Crystal	Space group	System	Theory	Remark	Result
orthorhombic Pd5GaNiY2	Amm2, no. 38	-	ML-r²SCAN	-	bulk resistivity at room temperature 24 μΩ cm
trigonal RuCo3CrMg5	P31m, no. 157	(21-30) facet	ML-r²SCAN	-	E_surf 1.2 J/m²
interface between Zr2Rh and CdS(10-10)	-	-	ML-r²SCAN	-	energy per unit interface area -1.0 J/m²
Na(110)–W2C(101) interface	-	-	ML-r2SCAN+rVV10	this method failed a lab check	interfacial cleavage energy 1.5 J/m²